β-Al2Se3/β-AlIn0.5Ga0.5O3 on β-Al0.25Ga1.75O3(−201)
functional: an ML model of a dielectric-dependent hybrid + spin-orbit coupling
remark: this method failed a lab check
hole barrier from the first layer into the second: 0.1 eV